# Surrogate-model predictions for known or invented materials

Calculations on glassy 39.9Al<sub>2</sub>O<sub>3</sub>·60.1SiO<sub>2</sub> with ML-r2SCAN+rVV10 (remark: a learned potential made the glass) yield a ΔE<sub>f</sub> of -3.07 eV atom⁻¹.